According to ML-r2SCAN meta-GGA, Tb4ScCr7Si8 in Fm-3m has an elastic tensor component C11 of 193 GPa.

At the ML-r2SCAN meta-GGA level, Sc3Zn3Ni3TePd3Pb5 in P3, no. 143 shows an elastic tensor component C11 of 134 GPa.

At the ML-r2SCAN+U level, AuCrCO6 in P-31c, no. 163 shows an elastic tensor component C11 of 259 GPa.

At the ML-r2SCAN meta-GGA level, CuTiO2(SeO3) in P2_1/c, no. 14 shows an elastic tensor component C11 of 135 GPa.

At the ML-r2SCAN meta-GGA level, ScCu3Al in Cmcm shows an elastic tensor component C11 of 169 GPa.

At the ML-r2SCAN+rVV10 and r2SCAN level, Ba2BiLaS5 in Cmc21 shows an elastic tensor component C11 of 95 GPa.

According to ML-r2SCAN meta-GGA, CuCr4Se8 in F-43m, no. 216 has an elastic tensor component C11 of 87 GPa.

According to ML-r2SCAN meta-GGA, Sr2CuCrO3Tc in P4/nmm, no. 129 has an elastic tensor component C11 of 225 GPa.

According to ML-r2SCAN meta-GGA, Ca2Zr3Zn2Pt3Au13 in Pmmn, no. 59 has an elastic tensor component C11 of 182 GPa.

At the ML-r2SCAN meta-GGA level, HfMn3S6 in P6_322, no. 182 shows an elastic tensor component C11 of 109 GPa.

At the ML-r2SCAN meta-GGA level, Ir8Ge in P31m shows an elastic tensor component C11 of 602 GPa.

According to ML-r2SCAN meta-GGA, ErRhIn in P-62m, no. 189 has an elastic tensor component C11 of 147 GPa.

According to ML-r2SCAN meta-GGA, LaMg6Sn2 in P4/mmm has an elastic tensor component C11 of 82 GPa.

At the ML-r2SCAN meta-GGA level, YIn2Sn6Ir6Au4 in P-6m2, no. 187 shows an elastic tensor component C11 of 227 GPa.

According to ML-r2SCAN meta-GGA, Cr2MnZn in Cmce, no. 64 has an elastic tensor component C11 of 169 GPa.

According to ML-r2SCAN meta-GGA, LaPt2B2 in C2/c, no. 15 has an elastic tensor component C11 of 230 GPa.

At the ML-r2SCAN+rVV10 level, Ca2Mg3Hg5Se6S4 in P2, no. 3 shows an elastic tensor component C11 of 73 GPa.

At the ML-r2SCAN meta-GGA level, RaPbSi2O6 in Cmcm, no. 63 shows an elastic tensor component C11 of 113 GPa.

According to ML-r2SCAN+rVV10, Mn3Zn3Te4Se8 in R3m, no. 160 has an elastic tensor component C11 of 69 GPa.

At the ML-r2SCAN meta-GGA level, LuZn4Al8 in I4/mmm shows an elastic tensor component C11 of 137 GPa.

According to ML-r2SCAN meta-GGA, Eu2AuPd3 in Immm, no. 71 has an elastic tensor component C11 of 125 GPa.

According to ML-r2SCAN meta-GGA, MgZn2CuRu3Au in P-6m2 has an elastic tensor component C11 of 287 GPa.

According to ML-r2SCAN meta-GGA, V2MgN in Cmcm has an elastic tensor component C11 of 260 GPa.

According to ML-r2SCAN meta-GGA, Ta5Mn6Ga3Si6 in P4mm, no. 99 has an elastic tensor component C11 of 335 GPa.

According to ML-r2SCAN meta-GGA, Sr3LaInO6 in R-3c, no. 167 has an elastic tensor component C11 of 156 GPa.

At the ML-r2SCAN meta-GGA level, CaLa2Y6 in P-1, no. 2 shows an elastic tensor component C11 of 59 GPa.

According to ML-r2SCAN meta-GGA, Sc4Ge3 in I-43d, no. 220 has an elastic tensor component C11 of 178 GPa.

At the ML-r2SCAN+rVV10 level, BeV2O2F8 in P-1, no. 2 shows an elastic tensor component C11 of 36 GPa.

According to ML-r2SCAN meta-GGA, Ti4AgSi4 in C2/m, no. 12 has an elastic tensor component C11 of 265 GPa.

According to ML-r2SCAN meta-GGA, Y2NbO5 in R-3m, no. 166 has an elastic tensor component C11 of 290 GPa.

According to ML-r2SCAN meta-GGA, RhCo4 in R-3m, no. 166 has an elastic tensor component C11 of 394 GPa.

At the ML-r2SCAN meta-GGA level, KCr2Te4 in Pm, no. 6 shows an elastic tensor component C11 of 48 GPa.